Estimates from a network trained on simulations for possibly hypothetical materials (not simulated directly):

With ML-r2SCAN+rVV10, we obtain for orthorhombic CrBe (Pbca) a hole effective mass mh* of 1.5 m_e.